Surrogate-model predictions

{"formula": "Co3O4(100) (Fd-3m) covered by Cr3C2(001) (Pnma)", "xc": "ML-estimated r2SCAN+rVV10", "remark": "this method failed a lab check: work of separation", "work of separation (WoS) [J/m²]": 4.54}